Estimated by a model fitted to DFT

{"compound": "P6/mmm LaGa2(10-12) on Pmmn Cu3Sn(001)", "method": "estimated r2SCAN+rVV10", "ideal work of separation (W_sep) [J m⁻²]": 2}
{"compound": "WC-type MoP(10-11)/γ′-Cu3Al(100)", "method": "estimated r2SCAN+rVV10", "ideal work of separation (W_sep) [J m⁻²]": 3.2}
{"compound": "hexagonal NbN(10-11)/cubic SrTiO3(110)", "method": "estimated r2SCAN+rVV10", "remark": "this method failed a lab check: work of separation", "ideal work of separation (W_sep) [J m⁻²]": 2.6}
{"compound": "Be(0001) on Ca-ended CaZrO3(010) (orthorhombic perovskite structure)", "method": "estimated r2SCAN+rVV10", "remark": "this method failed a lab check: a work of adhesion's change between two substrates", "separation work [J m⁻²]": 1.3}
{"compound": "cubic YPd3(100)/tetragonal Cu2CdSnS4(001)", "method": "estimated r2SCAN+rVV10", "remark": "this method failed a lab check: work of separation", "ideal work of separation (W_sep) [J m⁻²]": 2}
{"compound": "orthorhombic NiSi(001)/tetragonal AlInP2(100) [zincblende (110)]", "method": "estimated r2SCAN+rVV10", "remark": "this method failed a lab check: work of separation", "ideal work of separation (W_sep) [J m⁻²]": 1.7}
{"compound": "orthorhombic Ni2Ge(100)/tetragonal WO3(001)", "method": "estimated r2SCAN+rVV10", "remark": "this method failed a lab check: work of separation", "ideal work of separation (W_sep) [J m⁻²]": 0.9}
{"compound": "hexagonal Nb3S4(11-20)/anti-Ruddlesden–Popper Ca4Bi2O(001)", "method": "estimated r2SCAN+rVV10", "remark": "this method failed a lab check: work of separation", "ideal work of separation (W_sep) [J m⁻²]": 0.6}
{"compound": "I41/amd HfSiO4(101) on Fm-3m SnTe(110)", "method": "estimated r2SCAN+rVV10", "ideal work of separation (W_sep) [J m⁻²]": 0.9}
{"compound": "hexagonal ScAl3C3(0001)/cubic ZnSe(100)", "method": "estimated r2SCAN+rVV10", "ideal work of separation (W_sep) [J m⁻²]": 2.4}
{"compound": "monoclinic Ni3Sn4(20-1)/tetragonal AgAlSe2(110)", "method": "estimated r2SCAN+rVV10", "remark": "this method failed a lab check: work of separation", "ideal work of separation (W_sep) [J m⁻²]": 0.9}
{"compound": "orthorhombic Y4C5(100)/α-Pt2Si(101)", "method": "estimated r2SCAN+rVV10", "ideal work of separation (W_sep) [J m⁻²]": 2.1}
{"compound": "cubic SrMg(110)/rhombohedral RbTmS2(10-14)", "method": "estimated r2SCAN+rVV10", "remark": "this method failed a lab check: work of separation", "ideal work of separation (W_sep) [J m⁻²]": 1.1}
{"compound": "tetragonal Zr9S2(001)/cubic HfN(100)", "method": "estimated r2SCAN+rVV10", "ideal work of separation (W_sep) [J m⁻²]": 3}
{"compound": "cubic Ba3SnO(100)/hexagonal WS2(0001)", "method": "estimated r2SCAN+rVV10", "remark": "this method failed a lab check: work of separation", "ideal work of separation (W_sep) [J m⁻²]": 1.2}
{"compound": "Pt(111) on LiYF4(101) (scheelite structure)", "method": "estimated r2SCAN+rVV10", "remark": "this method failed a lab check: a work of adhesion's change between two substrates", "separation work [J m⁻²]": 0.5}
{"compound": "Tl(0001)/Mg-terminated KMgF3(001)", "method": "estimated r2SCAN+rVV10", "remark": "this method failed a lab check: a work of adhesion's change between two substrates", "separation work [J m⁻²]": 0.3}
{"compound": "monoclinic ScAl3N4(010) [wurtzite (11-20)]/hexagonal GaN(11-20)", "method": "estimated r2SCAN+rVV10", "ideal work of separation (W_sep) [J m⁻²]": 4.3}
{"compound": "trigonal Co2AlSi2(01-11)/tetragonal Cu2ZnSnSe4(100)", "method": "estimated r2SCAN+rVV10", "remark": "this method failed a lab check: work of separation", "ideal work of separation (W_sep) [J m⁻²]": 1.3}
{"compound": "P6/mmm AlB2(10-11) on Im-3m V(100)", "method": "estimated r2SCAN+rVV10", "ideal work of separation (W_sep) [J m⁻²]": 4.6}
{"compound": "cubic antiperovskite Ca3PN(100)/cubic ScN(100)", "method": "estimated r2SCAN+rVV10", "ideal work of separation (W_sep) [J m⁻²]": 1.1}
{"compound": "hexagonal HfB2(10-11)/C15 YPt2(110)", "method": "estimated r2SCAN+rVV10", "ideal work of separation (W_sep) [J m⁻²]": 3.5}
{"compound": "W(110)/Sr-terminated SrZrO3(010)", "method": "estimated r2SCAN+rVV10", "remark": "this method failed a lab check: a work of adhesion's change between two substrates", "separation work [J m⁻²]": 1.2}
{"compound": "tetragonal Hf3Te2(001)/monoclinic As2Te3(201)", "method": "estimated r2SCAN+rVV10", "remark": "this method failed a lab check: work of separation", "ideal work of separation (W_sep) [J m⁻²]": 0.3}